A fitted model's guesses:

Compound	Symmetry	Case	Theory	Remark	Result
MgSnAsP	I212121	N on Sn's site	an ML model of the study of a defect (r2SCAN+rVV10, against HSE06's band edges)	further charges may be stable	defect formation energy (DFE) with E<sub>F</sub> at the center of the band gap, under defect-favoring growth conditions 3.5 eV
NbMoSO<sub>8</sub>	Cm, no. 8	-	ML-r2SCAN+U and HSE06	-	high-frequency dielectric constant ε<sub>∞</sub> 4.0
La<sub>2</sub>NbVCu<sub>8</sub>Se<sub>12</sub>	Cc, no. 9	-	ML-DFT-r2SCAN	-	elastic shear modulus 21 GPa
amorphous S51B41Bi8 oxide	-	-	ML-r2SCAN with HSE06's shift	a learned potential made the glass; this method failed a lab check	estimated E<sub>g</sub> (Tauc) 5.6 eV
nickel(001)/sodium tantalate (010)	-	-	ML-r2SCAN+rVV10 with HSE06 band edges	-	n-type barrier height 0.4 eV
zirconium silicon selenide/1L hafnium disulfide junction	-	-	ML-r2SCAN+rVV10 with HSE06 band edges	this method failed a lab check	n-type barrier height 0.3 eV
a-La<sub>0.74</sub>Zr<sub>0.26</sub>O<sub>x</sub>	-	-	ML-r2SCAN+rVV10	a learned potential made the glass	Young modulus 89 GPa
Rb<sub>6</sub>CrIr<sub>2</sub>RhI<sub>18</sub>	P-6m2, no. 187	(11-20) slab	ML-r2SCAN+rVV10	-	ionization energy 5.1 eV
Gd2Te3	Ia-3	-	ML-DFT-HSE06	-	high-frequency dielectric constant ε<sub>∞</sub> 7.6
NaSnSb<sub>7</sub>O<sub>14</sub>	Fmm2, no. 42	-	ML-DFT-r2SCAN	-	electronic part of the relative permittivity at the r²SCAN level 4.6
molybdenum dioxide (010) (P2<sub>1</sub>/c) on IGZO(11-20) (R3m)	-	-	ML-r2SCAN+rVV10	this method failed a lab check	work of separation 1.0 J/m²
ordered AlP<sub>0.25</sub>As<sub>0.75</sub>	P-43m, no. 215	antisite As on the Al sublattice (As<sub>Al</sub>)	ML-r2SCAN+rVV10 with HSE06 band edges	further charges may be stable	charge-state transition level (0/+1) referenced to the VBM 1.2 eV